Estimated by a model fitted to DFT

Compound & Theory & Remark & Interfacial work of separation [J/m^2] \\
\hline
cubic NiAl (110) on a tetragonal K$_{2}$HgO$_{2}$ (001) substrate & estimated r2SCAN+rVV10 & this method failed a lab check: work of separation & 0.5 \\
hexagonal Mg (10$\bar{1}$0) on a cubic ZrB$_{12}$ (110) substrate & estimated r2SCAN+rVV10 & - & 2.55 \\
cubic ZnSe (110) on a β-PbF$_{2}$ (110) substrate & estimated r2SCAN+rVV10 & - & 0.72 \\
I4/mcm CoSn2(110) on Fm-3m Pd(111) & estimated r2SCAN+rVV10 & - & 3.08 \\